Surrogate-model predictions

| Compound | Functional | Remark | Result |
|---|---|---|---|
| antifluorite Na$_2$O(111) covered by monoclinic TaAs$_2$(10$\bar{1}$) | surrogate r2SCAN+rVV10 | this method failed a lab check: work of separation | ideal work of separation (W$_{sep}$) 0.44 J m⁻² |
| hexagonal BaAg$_5$(11$\bar{2}$1) covered by cubic ZrB$_{12}$(100) | surrogate r2SCAN+rVV10 | - | ideal work of separation (W$_{sep}$) 2.16 J m⁻² |
| PdSi(111)/Na(110) interface | surrogate r2SCAN+rVV10 | this method has passed no lab check, and failed one on pairs that react | separation work 1.44 J m⁻² |
| Pm-3m YbHg(100) on 4H SiC(11-20) | surrogate r2SCAN+rVV10 | this method failed a lab check: work of separation | ideal work of separation (W$_{sep}$) 2.8 J m⁻² |
| orthorhombic SrGd$_2$O$_4$(001) covered by SiO$_2$(001) [I$\bar{4}$2d] | surrogate r2SCAN+rVV10 | - | ideal work of separation (W$_{sep}$) 2.1 J m⁻² |
| tetragonal AlInAs$_2$(001) [zincblende (100)] covered by NaTl-type LiGa(110) | surrogate r2SCAN+rVV10 | this method failed a lab check: work of separation | ideal work of separation (W$_{sep}$) 1.19 J m⁻² |
| cubic NaCl(110) covered by orthorhombic LaGaO$_3$(001) | surrogate r2SCAN+rVV10 | - | ideal work of separation (W$_{sep}$) 0.75 J m⁻² |
| tetragonal TaAs(103) covered by CsCl-type PrHg(110) | surrogate r2SCAN+rVV10 | - | ideal work of separation (W$_{sep}$) 1.88 J m⁻² |
| rhombohedral RbTbSe$_2$(10$\bar{1}$4) covered by tetragonal TaO$_2$(100) | surrogate r2SCAN+rVV10 | this method failed a lab check: work of separation | ideal work of separation (W$_{sep}$) 0.61 J m⁻² |
| P-3m1 Ge2As2Te5(0001) on Fm-3m K2Pt(111) | surrogate r2SCAN+rVV10 | - | ideal work of separation (W$_{sep}$) 0.35 J m⁻² |
| cubic GaAs(110) covered by hexagonal Co(10$\bar{1}$0) | surrogate r2SCAN+rVV10 | this method failed a lab check: work of separation | ideal work of separation (W$_{sep}$) 2.11 J m⁻² |
| tetragonal Ga$_2$AsP(112) [zincblende (110)] covered by cubic Sc$_3$InN(110) | surrogate r2SCAN+rVV10 | this method failed a lab check: work of separation | ideal work of separation (W$_{sep}$) 1.93 J m⁻² |
| Fm-3m LaSb(100) on I4/mmm TaNi2(112) | surrogate r2SCAN+rVV10 | - | ideal work of separation (W$_{sep}$) 2.43 J m⁻² |
| L10 MnPt(101) covered by orthorhombic Cu$_3$Sn(100) | surrogate r2SCAN+rVV10 | - | ideal work of separation (W$_{sep}$) 3.03 J m⁻² |
| orthorhombic PtO$_2$(100) covered by tetragonal Ni$_3$P(110) | surrogate r2SCAN+rVV10 | this method failed a lab check: work of separation | ideal work of separation (W$_{sep}$) 2.51 J m⁻² |
| tetragonal LaOF(100) covered by hexagonal Zr$_5$Si$_3$(10$\bar{1}$0) | surrogate r2SCAN+rVV10 | this method failed a lab check: work of separation | ideal work of separation (W$_{sep}$) 1.69 J m⁻² |
| CsCl-type NdCd(100) covered by C15 ZrW$_2$(100) | surrogate r2SCAN+rVV10 | - | ideal work of separation (W$_{sep}$) 3.86 J m⁻² |
| orthorhombic HfSi(001) covered by cubic LaMg(110) | surrogate r2SCAN+rVV10 | - | ideal work of separation (W$_{sep}$) 2.21 J m⁻² |
| tetragonal TiSb$_2$(101) covered by hexagonal Mg(0001) | surrogate r2SCAN+rVV10 | - | ideal work of separation (W$_{sep}$) 1.37 J m⁻² |
| α-Ti$_3$SiC$_2$(10$\bar{1}$2) covered by cubic TiN(100) | surrogate r2SCAN+rVV10 | - | ideal work of separation (W$_{sep}$) 2.45 J m⁻² |
| orthorhombic BaCeO$_3$(001) covered by tetragonal SrS$_2$(001) | surrogate r2SCAN+rVV10 | - | ideal work of separation (W$_{sep}$) 1.03 J m⁻² |
| tetragonal Hf$_2$Ge(101) covered by monoclinic CuAl(10$\bar{1}$) | surrogate r2SCAN+rVV10 | - | ideal work of separation (W$_{sep}$) 3.17 J m⁻² |